ML-r²SCAN gives W5Cr [Cmmm] an average interband dielectric loss factor ε″ over the 800–2500 nm band of 41.
ML-r²SCAN predicts that Ag2Al9Zn4 [P-3m1] has an average interband dielectric loss factor ε″ over the 800–2500 nm band of 90.
ML-r²SCAN predicts that the Y-Ni-Cu compound Y2Ni2Cu [Immm, No. 71] has an average interband dielectric loss factor ε″ over the 800–2500 nm band of 37.
ML-r²SCAN predicts that the scandium iron carbide ScFe3C2 [Amm2, No. 38] has an average interband dielectric loss factor ε″ over the 800–2500 nm band of 31.
ML-r²SCAN predicts that the Ag-Pd-Sn compound Ag8PdSn4 [Amm2, No. 38] has an average interband dielectric loss factor ε″ over the 800–2500 nm band of 54.
ML-r²SCAN gives Sr4CaGe3 [I4/mcm] an average interband dielectric loss factor ε″ over the 800–2500 nm band of 5.
ML-r²SCAN predicts that the strontium cobalt germanide Sr3Co2Ge4 [C2/m, No. 12] has an average interband dielectric loss factor ε″ over the 800–2500 nm band of 21.
ML-r²SCAN predicts that La3Y10Ge5Bi2P20 [P2/m, No. 10] has an average interband dielectric loss factor ε″ over the 800–2500 nm band of 9.
ML-r²SCAN predicts that Sc3Pt2Cu2Sn2Si2 [Immm, No. 71] has an average interband dielectric loss factor ε″ over the 800–2500 nm band of 23.
ML-r²SCAN predicts that YZrAsP [P6_3mc, No. 186] has an average interband dielectric loss factor ε″ over the 800–2500 nm band of 10.
ML-r²SCAN predicts that Ag5TiZn6 [Cmmm] has an average interband dielectric loss factor ε″ over the 800–2500 nm band of 54.
ML-r²SCAN predicts that the Nb-Co-Cu compound Nb2CoCu [P4/mmm, No. 123] has an average interband dielectric loss factor ε″ over the 800–2500 nm band of 50.
ML-r²SCAN gives the Pd-Cu-Al compound Pd4CuAl3 [P4/mmm, No. 123] an average interband dielectric loss factor ε″ over the 800–2500 nm band of 20.
ML-r²SCAN predicts that the yttrium ruthenium telluride Y7Ru2Te2 [Imm2, No. 44] has an average interband dielectric loss factor ε″ over the 800–2500 nm band of 29.
ML-r²SCAN predicts that ZrGaAl6 [P4/mmm] has an average interband dielectric loss factor ε″ over the 800–2500 nm band of 69.
ML-r²SCAN predicts that Zn3Ga4CoSiRh [R3m] has an average interband dielectric loss factor ε″ over the 800–2500 nm band of 34.
ML-r²SCAN gives the Ca-Cu-Zn compound CaCu6Zn6 [Pm, No. 6] an average interband dielectric loss factor ε″ over the 800–2500 nm band of 58.
ML-r²SCAN gives the Y-Rh-Cu-Au compound YRhCuAu [F-43m, No. 216] an average interband dielectric loss factor ε″ over the 800–2500 nm band of 36.
ML-r²SCAN gives Sc4Ti9Al2GeS3 [P2/m, No. 10] an average interband dielectric loss factor ε″ over the 800–2500 nm band of 34.
ML-r²SCAN gives the V-Co-Zn compound VCo2Zn [P4/mmm, No. 123] an average interband dielectric loss factor ε″ over the 800–2500 nm band of 29.
ML-r²SCAN gives Mg3In2Si4 [C2/m] an average interband dielectric loss factor ε″ over the 800–2500 nm band of 34.
ML-r²SCAN predicts that CaLa12Co6 [Pmmn] has an average interband dielectric loss factor ε″ over the 800–2500 nm band of 42.
ML-r²SCAN predicts that the yttrium cobalt copper antimonide YCoCuSb2 [I-4, No. 82] has an average interband dielectric loss factor ε″ over the 800–2500 nm band of 26.
ML-r²SCAN predicts that Au2ZnAl [Cm] has an average interband dielectric loss factor ε″ over the 800–2500 nm band of 36.